Machine-learning estimates, not calculations

{"formula": "β-Ga2O3", "sg": "C2/m", "case": "1NN complex of an extra O atom between lattice sites with substitutional P on the O site", "xc": "estimated HSE06", "remark": "shallow levels aren't counted", "charge transition level (-1/-3) below the conduction band minimum [eV]": 0.26}
{"formula": "4H-SiC", "case": "nearest-neighbour pair of one Be atom in place of a host Si atom and N at an interstitial site", "xc": "ML-HSE06", "remark": "shallow levels aren't counted", "transition level below conduction band (0/-1) [eV]": 1.73}
{"formula": "bulk hexagonal BN", "case": "one Sn atom in place of a host B atom adjacent to substitutional C on the B site", "xc": "ML-HSE06", "remark": "shallow levels aren't counted", "+2/0 transition level relative to the CBM (downward) [eV]": 3.23}
{"formula": "monoclinic HfO2", "case": "Li interstitial in the first coordination shell of one Cu atom in an interstitial position", "xc": "ML-estimated HSE06", "remark": "shallow levels aren't counted", "distance of the +4/+3 level below the conduction band [eV]": 5.23}
{"formula": "rhombohedral LaAlO3", "case": "Ti_Al substitutional defect with one Sr atom in place of a host La atom as its nearest neighbour", "xc": "surrogate HSE06", "remark": "shallow levels aren't counted", "E_C − ε(+1/0) [eV]": 5.25}
{"formula": "wurtzite AlN", "case": "one W atom in place of a host Al atom paired with Y occupying one Al site at nearest-neighbour distance", "xc": "estimated HSE06", "remark": "shallow levels aren't counted", "transition level below conduction band (-1/-2) [eV]": 0.25}
{"formula": "wurtzite GaN", "sg": "P63mc", "case": "Ta on Ga's site next to a vacancy of N", "xc": "ML-estimated HSE06", "remark": "shallow levels aren't counted", "+1/0 transition level relative to the CBM (downward) [eV]": 0.77}
{"formula": "θ-Al2O3", "case": "Ag on Al's site next to Ba on Al's site", "xc": "estimated HSE06", "remark": "shallow levels aren't counted", "CBM-referenced depth of ε(0/-1) [eV]": 4.94}
{"formula": "α-quartz SiO2", "case": "first-neighbour pair formed by Sb substituting for Si and Be on the Si sublattice", "xc": "surrogate HSE06", "remark": "shallow levels aren't counted", "transition level below conduction band (0/-1) [eV]": 5.72}
{"formula": "β-Si3N4", "case": "vacant Si site beside a Sb_Si substitution", "xc": "ML-predicted HSE06", "remark": "shallow levels aren't counted", "-3/-5 transition level relative to the CBM (downward) [eV]": 0.51}
{"formula": "diamond", "case": "N on C's site next to interstitial Co", "xc": "ML-predicted HSE06", "remark": "shallow levels aren't counted", "+2/+1 level below the conduction band minimum [eV]": 4.26}
{"formula": "rutile SnO2", "case": "nearest-neighbour configuration of substitutional Nb on the Sn site and a single O interstitial", "xc": "ML-estimated HSE06", "remark": "shallow levels aren't counted", "+1/-1 transition level relative to the CBM (downward) [eV]": 0.73}